Estimated by a model fitted to DFT

| formula | symmetry | case | theory | remark | result |
|---|---|---|---|---|---|
| β-Ga2O3 | - | tin on the gallium site next to a Co_i interstitial | ML-estimated HSE06 | shallow levels aren't counted | +3/+2 level below the conduction band minimum 2.12 eV |
| α-Al2O3 | - | V_O vacancy beside lithium replacing an aluminum atom | ML-estimated HSE06 | shallow levels aren't counted | distance of the +1/0 level below the conduction band 7.36 eV |
| crystalline InGaZnO4, with Ga and Zn ordered in rows | - | Si_Zn-O_i pair | ML-estimated HSE06 | shallow levels aren't counted | energy of the +2/0 transition below the conduction band bottom 1.16 eV |
| baddeleyite (ZrO2) | - | C substituting for O in the first coordination shell of Sn at a site normally held by Zr | ML-predicted HSE06 | shallow levels aren't counted | ε(+4/+2) measured down from the conduction band edge 2.58 eV |
| wurtzite AlN | P63mc | nearest-neighbour configuration of one Fe atom in place of a host Al atom and Mg at a site normally held by Al | ML-predicted HSE06 | shallow levels aren't counted | E_C − ε(+1/0) 5.43 eV |
| HfZrO4 | Pc | Ga on the Zr sublattice with Ta occupying one Hf site as its nearest neighbour, an ordered alloy | ML-estimated HSE06 | shallow levels aren't counted | distance of the -2/-4 level below the conduction band 0.33 eV |
| diamond | - | Be_C-Bi_C pair | ML-predicted HSE06 | shallow levels aren't counted | transition level below conduction band (0/-1) 2.62 eV |
| c-Si | - | Be interstitial paired with a Fe atom at an interstitial site | ML-HSE06 | shallow levels aren't counted | +1/0 thermodynamic level below the CBM 0.29 eV |
| 3C-SiC | - | nearest-neighbor pair of O in place of one C atom and In on the C site | ML-HSE06 | shallow levels aren't counted | transition level below conduction band (+3/+2) 2.12 eV |
| hexagonal La2O3 | - | pair made of a lanthanum vacancy and the vanadium interstitial | ML-predicted HSE06 | shallow levels aren't counted | (3-/4-) transition level below the conduction band 0.05 eV |